ML-DFT-r2SCAN gives Ni and Sc on each other's sites in ScNi2 (Fd-3m) (charge: 0) a ΔE for site exchange of a nearby atom pair of 1.97 eV.